Estimated by a model fitted to DFT

Calculations on interstitial Ge atoms with charge 0 in Sc2O3 (space group Ia-3) (bixbyite) with ML-estimated r2SCAN yield a migration enthalpy of 1.07 eV. With ML-HSE06, we obtain for the first-neighbour pair formed by P substituting for Al and As substituting for N in wurtzite AlN (space group P63mc) a E_B (neutral) of 1.3 eV. Calculations on a complex of the potassium interstitial and the vanadium interstitial in beta-trisilicon tetranitride with ML-predicted hybrid DFT (HSE06) yield a binding energy (positive if they attract) (Fermi level at the conduction band's bottom) of 0.66 eV. With ML-estimated HSE06, we obtain for a nearest-neighbor pair of a F_i interstitial and a La atom occupying a B site in cubic BN an association energy for La_B(0) + F_i(0) → La_B–F_i(0) of 1.72 eV. Calculations on the Mg_Al-S_O pair in θ-Al2O3 with surrogate HSE06 (remark: shallow levels aren't counted) yield a transition level above valence band (+2/+1) of 0.94 eV. Calculations on a nearest-neighbor pair of Sc at a Zn site and C replacing a Zn atom in wurtzite ZnO with ML-HSE06 yield a pair binding energy at total charge +3 of -0.49 eV. Calculations on a vanadium interstitial defect complexed with Mo replacing In in c-indium oxide with ML-HSE06 yield an E_bind for (Mo_In–vanadium_i) (q = +2) formed from Mo_In (q = +1) + vanadium_i (q = +1) (positive if bound) of 0.18 eV. With ML-HSE06, we obtain for Nb occupying one Ga site and the Mn_Ga substitutional defect on neighbouring sites in β-Ga2O3 a binding energy (positive if they attract) (Fermi level at the host's own trapped hole's level) of -0.88 eV. With surrogate HSE06, we obtain for substitutional lutetium on the molybdenum sublattice next to an extra, interstitial cobalt atom in molybdenite (MoS2) (space group P63/mmc) a binding energy evaluated at mid-gap of 0.55 eV. With ML-estimated HSE06, we obtain for an extra Cr atom between lattice sites with substitutional C on the O site as its nearest neighbour in monoclinic HfO2 (space group P21/c) an equilibrium binding energy at the host's own trapped hole's level of -4.82 eV. Calculations on substitutional Ta on the Ga site paired with substitutional As on the Ga site at nearest-neighbour distance in zinc-blende GaAs with ML-predicted HSE06 (remark: shallow levels aren't counted) yield a +2/+1 level, VBM-referenced of 0.64 eV. Calculations on a Ga atom occupying a Si site next to substitutional Zn on the C sublattice in 4H-SiC (space group P63mc) with ML-HSE06 yield a binding energy of the pair in charge state -1 of 0.45 eV. Calculations on Li on B's site next to a vacancy of As in zinc-blende BAs with estimated HSE06 yield an energy released by the reaction Li_B(-1) + v_As(+1) → Li_B–v_As(0) of 2.58 eV. With ML-predicted HSE06, we obtain for C on O's site next to interstitial Cl in HfSiO4 (space group I41/amd) a complex binding energy for total charge 0 of 2.85 eV. Calculations on the Sr_C-V_C pair carrying total charge 0 in C (space group Fd-3m) (diamond-cubic) with surrogate r2SCAN yield a migration enthalpy of 9.42 eV. Calculations on Si hopping via vacancies in ZrN (space group Fm-3m) (rock-salt, on N's site, paired with a vacancy of N) with ML-estimated r2SCAN yield an activation energy for migration of 4 eV. Calculations on the +5 state of Sb atom at an interstitial site in Y3Al5O12 (garnet) with ML-estimated r2SCAN yield an energy barrier for diffusion (excluding formation) of 2.01 eV. Calculations on the Ge_Ga-Nb_Ga pair in wurtzite GaN (space group P63mc) with ML-HSE06 (remark: shallow levels aren't counted) yield a transition level above valence band (+2/+1) of 2.23 eV. With ML-estimated r2SCAN, we obtain for interstitial H diffusion in ZnTe (space group F-43m) (zinc-blende, charge +1) a kinetic barrier to long-range diffusion of 0.47 eV. With surrogate HSE06, we obtain for Ti on the Zr sublattice immediately neighbouring P substituting for Zr in monoclinic ZrO2 (remark: shallow levels aren't counted) a +4/+3 level, VBM-referenced of 0.08 eV. Calculations on Mg on Sn's site next to Ti on Sn's site in α-SnO (space group P4/nmm) with surrogate HSE06 yield a E_B (neutral) of 0.05 eV. Calculations on the Sn_In substitutional defect as a nearest neighbour of interstitial C in zinc-blende InP with ML-HSE06 yield a binding energy for E_F pinned at mid-gap of 0.28 eV. Calculations on substitutional phosphorus paired with substitutional vanadium in Si with ML-estimated HSE yield a binding energy (positive if they attract) (P_Si(+1) + vanadium_Si(0) → P_Si–vanadium_Si(+1)) of 0.38 eV. Calculations on mobile interstitial C in charge state +4 in rutile GeO2 with surrogate r2SCAN yield a migration barrier of 1.23 eV. Calculations on platinum at a silicon site beside carbon replacing a silicon atom in SiGe, ordered as zinc blende (the real alloy is random) with estimated HSE06 (remark: shallow levels aren't counted) yield a +1/0 ionization level above the VBM of 0.1 eV. Calculations on a W atom occupying a La site beside substitutional Ga on the La sublattice in rhombohedral LaAlO3 (space group R-3c) with surrogate HSE06 yield a pair binding energy for a Fermi level at the conduction band's bottom of 0.23 eV. Calculations on Ca on Ti's site next to In on Ti's site in tetragonal SrTiO3 (space group I4/mcm) with ML-HSE06 (remark: shallow levels aren't counted) yield a transition level above valence band (-1/-3) of 0.94 eV. With ML-HSE06, we obtain for an extra Na atom between lattice sites and a single C atom replacing W side by side in 2H-WS2 (space group P63/mmc) a charge-neutral pair binding energy of 1.93 eV. Calculations on the 1NN complex of one Mn atom in an interstitial position with Na occupying one Mg site in rock-salt MgO with ML-estimated HSE06 yield a fixed-charge binding energy for Na_Mg(-1) + Mn_i(+4) → Na_Mg–Mn_i(+3) of 1.99 eV. Calculations on the nearest-neighbour pair of Fe occupying one Ge site and interstitial O in germanium with ML-estimated HSE06 yield a fixed-charge binding energy (q = 0) of 0.42 eV. Calculations on a nearest-neighbor pair of Li at a Si site and Fe on the Si site in orthorhombic Si2N2O with ML-predicted HSE06 yield a pair binding energy for a Fermi level at mid-gap of -0.87 eV. With ML-predicted HSE06, we obtain for the first-neighbour pair formed by the Ga monovacancy and W at a site normally held by Ga in GaSb-I (remark: shallow levels aren't counted) a transition level for 0/-1 relative to the VBM of 0.14 eV.